Surrogate-model predictions

According to ML-HSE06 hybrid DFT, As on O's site next to Mn on Hf's site in monoclinic HfO2 in P21/c (remark: shallow levels aren't counted) has a transition level ε(6+/4+) measured from the VBM of 0.9 eV.